A machine-learned model estimated all of the following values to approximate the stated functional; they are not calculations or measurements. Some random noise has been added.

Q: What is the ML-r2SCAN segregation energy (negative when the best interface site is more stable than a site inside the semiconductor) for Ti3Pt5 on Si(110) with an interstitial F atom at the interface (remark: an idealized interface)? A: -1.0 eV.
With the ML-r2SCAN functional, the bulk-to-interface transfer energy (dopant energy at the best interface site minus that in the semiconductor) for an extra Li atom between lattice sites at the interface between Rh2Ge and Si(001) (remark: an idealized interface) works out to -0.77 eV.
The ML-r2SCAN segregation energy per atom (most stable interface position minus a position inside the semiconductor) for Ge at a site normally held by Si at the Al (fcc)/Si(111) interface (remark: an idealized interface) is about 0.0 eV.
Our ML-r2SCAN estimate of the interfacial segregation energy (energy at the preferred interface site, taking the semiconductor interior as zero) for interstitial C in the interfacial region of LaCu2/SiGe(001) (remark: an idealized interface) is -2.6 eV.
Using ML-r2SCAN, we find that the best-site segregation energy (interface minus semiconductor interior) for a single Ni interstitial sitting between the MoN film and the Si(001) surface (remark: an idealized interface) is -0.2 eV.
With ML-r2SCAN, the segregation energy (final minus initial energy as the dopant leaves the semiconductor interior for the best interface site) for one N atom in an interstitial position at the interface that Ge(111) forms with ScGe (remark: an idealized interface) is -2.7 eV.
The ML-r2SCAN dopant segregation energy for the N interstitial in the interfacial region of Os (hcp)/Si(111) (remark: an idealized interface) is -2.5 eV.
If ML-r2SCAN is used for a substitutional Be atom at an interface site in the Nb3Au2/SiGe(110) stack (remark: an idealized interface), the resulting segregation energy (final minus initial energy as the dopant leaves the semiconductor interior for the best interface site) is about -1.5 eV.
The ML-r2SCAN functional places the segregation energy (minimum dopant energy over interface sites minus its energy within the semiconductor) for the ZrGe2 (C49)/SiGe(110) heterointerface hosting one C atom in an interstitial position (remark: an idealized interface) at about -2.43 eV.
The table lists the ML-r2SCAN interface segregation energy (referenced to the dopant inside the semiconductor, negative if the best interface site attracts it) for substitutional Be in the interfacial region of La/Si(110) (remark: an idealized interface) as -1.6 eV.
For one Co atom in an interstitial position at an interface site in the Ru/Si(110) stack (remark: an idealized interface), ML-r2SCAN gives the interface segregation energy (referenced to the dopant inside the semiconductor, negative if the best interface site attracts it) as -2.8 eV.
Estimated segregation energy (negative when the best interface site is more stable than a site inside the semiconductor) for one Pt atom in an interstitial position at the plane of contact between Pd2Si and Ge(111) (remark: an idealized interface) (ML-r2SCAN): about -1.9 eV.
